Read every value below as a machine-learned estimate of what the stated method would give, not as a calculation or measurement. Some random noise has been added.

Applied to As on the C sublattice next to a single Ru atom replacing Si in SiC (F-43m), ML-HSE06 gives the neutral-pair binding energy (positive when the pair is more stable than its separate neutral parts) as 2.6 eV.
We report the ML-HSE06 interstitial binding energy (relative to the existing neutral cluster and a distant neutral interstitial, positive if bound) for an interstitial Li atom attached to a vacant site bordered by two Se in substitutional positions in Ge (Fd-3m) as about 1.7 eV.
For a system consisting of an extra Zn atom between lattice sites at the boundary between Si(001) and a film of CaPb3 (relaxed from COD 5910096) (remark: an idealized interface), the ML-r2SCAN segregation energy (minimum dopant energy over interface sites minus its energy within the semiconductor) is -1.9 eV.
Density functional theory with ML-r2SCAN puts the solute segregation energy (energy with the dopant at its preferred interface site less that with it in the semiconductor) for the HfGe/Si(111) heterointerface hosting the Au interstitial (remark: an idealized interface) at -1.9 eV.
As for a complex of the N interstitial and N on the P sublattice at nearest-neighbour separation in zinc-blende GaP (remark: all defects neutral), the defect-pair binding energy with ML-HSE06 comes out at 0.8 eV.
The ML-HSE06 pair binding strength (energy by which the neutral pair lies below its separate neutral constituents) for the nearest-neighbour pair of one H atom adsorbed on the sheet and an extra Cu atom on the monolayer in monolayer MoTe2 is 1.4 eV.
The value we adopt for the ML-HSE06 complex binding energy (sum of the two neutral formation energies minus that of the neutral pair) of one Ru atom in place of a host Si atom adjacent to a vacancy in Si is about 2.1 eV.
For reference, the ML-r2SCAN relaxed adhesion energy (work per area to split the interface, minimized over which surface keeps the impurity) for the Ir(001)/Ni2Si(210) (Co2Si structure) boundary decorated with Mn impurities at 1.1e15 cm⁻² (remark: not checked against measurements) is about 4.05 J/m2.
Applied to ZrO2(001) (tetragonal zirconia structure) covered first with 1.4e15 atoms/cm² of S and then with Pt(001) (remark: not checked against measurements), ML-r2SCAN gives the relaxed work of separation (cost per unit area of detaching the film, with the impurity on the more favourable face) as 0.05 J/m².
For reference, the ML-HSE06 neutral-pair binding energy for the Na interstitial adjacent to one P atom in place of a host Zn atom in ZnO is 1.24 eV.
Checked the ML-HSE06 pair binding energy (energy of the isolated neutral defects minus that of the neutral pair) for the 1NN complex of interstitial Co with substitutional Ag on the Zn site in ZnO (P63mc) and got 3.2 eV.
We report the ML-r2SCAN+rVV10 relaxed film-substrate work of separation for a film of Mo(110) on TaN(001) (rock salt structure) with B at 9.4 atoms per nm² at the interface (remark: this method has passed no lab check, and failed one on pairs that react) as about 4.0 J/m².
Question: For the Pd-on-B substitution paired with the H interstitial at nearest-neighbour distance in bulk hexagonal BN (remark: all defects neutral), what is the binding energy in ML-HSE06? Answer: 3.3 eV.
We consider the Ti(0001)/WC-ended W2C(110) (ζ-Fe2N structure) interface with 2/3 ML of O (remark: not checked against measurements), for which the ML-r2SCAN film-substrate work of separation (including relaxation, with the impurity remaining on the surface where it is more stable) is about 3.4 J/m².
For the defect in germanium made by adding Ag at an interstitial site to a dopant-vacancy complex of composition BV, we find the ML-HSE06 sequential binding energy (energy with which the preformed neutral cluster holds one further neutral interstitial) to be about 3.94 eV.
In this work, the impurity-modified work of separation for Sr(111) in contact with N-ended Ta2N(-12-11) (ε-Fe2N structure) across an interface containing 2.0e14 atoms/cm² of C (remark: this method has passed no lab check, and failed one on pairs that react) at the ML-r2SCAN+rVV10 level is about 2.0 J/m2.
For interstitial Mn trapped by a vacant site bordered by three Si in substitutional positions in germanium, ML-HSE06 gives the neutral-interstitial binding energy as 4.4 eV.
